crystal	space group	functional	reflectivity at 450 nm [%]
NiSbTe	Pmn2_1, #31	ML-r2SCAN	56.9
AlZn15Au4	P3m1, #156	ML-r2SCAN	76.1
ZnNiSrBa	R3m, #160	ML-r²SCAN+rVV10	53.8
Rh2Ba3Sb3	Cmcm, #63	ML-r2SCAN	35.1
LaPd2Cu3	P6/mmm	ML-r2SCAN	51.1
Al4Zn3Ag2	P3m1, #156	ML-r2SCAN	83.7
Mg5Ag4Ta	P4/mmm, #123	ML-r2SCAN	71.3
Pt3Ir3Fe4	R3, #146	ML-r2SCAN	64.0
Hf4ScPaSi3N9	P31m	ML-r2SCAN	27.9
Ni10Ga2Zn10Zr	Cmmm, #65	ML-r2SCAN	47.8
ZrTiSi3Ni3Mo4	P6_3mc, #186	ML-r2SCAN	54.1
TaIr3Pd12	Pmma, #51	ML-r2SCAN	65.0
Al13Co4	C2/m, #12	ML-r2SCAN	52.5
ReSc2C2	Pnma, #62	ML-r2SCAN	41.7
Ni7Co8La21Ca12	R-3m, #166	ML-r2SCAN	53.6
Ca4GeSb	P4/mmm, #123	ML-r2SCAN	33.5
Ga6CuZr	P4/mmm	ML-r2SCAN	69.7
Ba3Sr2As5Rh5	P4/nmm, #129	ML-r²SCAN+rVV10	36.5
HfSi3Sn2Rh14	C2/m, #12	ML-r2SCAN	58.3
Hf2Zr4Ga12Ge2W	P212121	ML-r2SCAN	53.5
Ru3CuGa2Al2La3	I-4m2, #119	ML-r2SCAN	52.5
PdIrHf2Ca3N5	P2, #3	ML-r2SCAN	28.6
AlTh2Ho2Te	I4/mcm, #140	ML-r2SCAN	53.4
AuCuSnY	R3m, #160	ML-r2SCAN	47.7